Predictions of a model fitted to DFT for real and hypothetical materials

compound	symmetry	method	bulk modulus K [GPa]
NaIr₂Si₂	P4/mbm, no. 127	ML-PBEsol	179
Be₃BGe₂C	Fd3̄m, no. 227	ML-r²SCAN	142
Sc₃Pd₂₀P₆	P2₁/m, no. 11	ML-r²SCAN	163
Cr₇Sb₄S₂₄	R3̄m, no. 166	ML-r²SCAN+rVV10	44
NdNiP₂	I4̄m2, no. 119	ML-r²SCAN	119
NdDy₅LuAs₃S₅	Amm2, no. 38	ML-r²SCAN	88
Y4Ag5AuCd4In10S24	P1	ML-r²SCAN+rVV10	61
AgAl₂F₇	P1̄, no. 2	ML-r²SCAN	70
CoV₂Te₆	C2/m, no. 12	ML-r²SCAN+rVV10	35
Ca2SnMnO6	P21/c	ML-r²SCAN	179
SrRh₄As₃	Pnma, no. 62	ML-r²SCAN	135
YPd₂In	Fm3̄m, no. 225	ML-r²SCAN	114
Tl2Mg3Cl8	R-3m	ML-r²SCAN+rVV10	24
Np₂Ni₃Ir	R3̄m, no. 166	ML-r²SCAN	154
Eu₂₅Cd₅Cu₆Ni₄	I4/mcm, no. 140	ML-r²SCAN	29
AuSiF₆	R3m, no. 160	ML-r²SCAN+rVV10	43
MoFe₅Si₄	I4/mcm, no. 140	ML-r²SCAN	211
Nd₂Ti₂O₇ pyrochlore	-	ML-r²SCAN	197
Y3Co3Zn	Cmcm	ML-r²SCAN	81
Ti₇S₈	P1̄, no. 2	ML-r²SCAN	103
LaIr	I41/amd	ML-r²SCAN	92
Ni(NO₃)₂	R32, no. 155	ML-r²SCAN+U+rVV10	39
Ag2ZrF7	P21/c	ML-r²SCAN+rVV10	60
Fe₂Al₂Sb₂O₉	Pbam, no. 55	ML-r²SCAN+U+rVV10	113